# Values estimated by a neural network for known or invented materials (not simulated directly)

- Ga7P10 [No. 155]: ML-r²SCAN+rVV10 hydrostatic bulk modulus 66 GPa